ML estimates for real and hypothetical materials

La5Al7 (Pbam) / ML-DFT-r2SCAN / imaginary dielectric function ε_2 (interband only) at 5 eV: 7.23
CaCu4Ga (P-6m2) / ML-DFT-r2SCAN / imaginary dielectric function ε_2 (interband only) at 5 eV: 5.55
Ti2Fe3Ru4Rh3 (P-31m) / ML-DFT-r2SCAN / imaginary dielectric function ε_2 (interband only) at 5 eV: 9.0
YScSbTe (R3m) / ML-r2SCAN+rVV10 / imaginary dielectric function ε_2 (interband only) at 5 eV: 8.48